ML estimates (not first-principles results):

## amorphous Ag42Ga21S37
ML-r2SCAN+rVV10 results
remark: a learned potential made the glass
gravimetric density: 6.08 g/cm3

## Yb3V4AgGe5IrC2 [R3]
ML-DFT (r2SCAN) results
ωp: 1.29 eV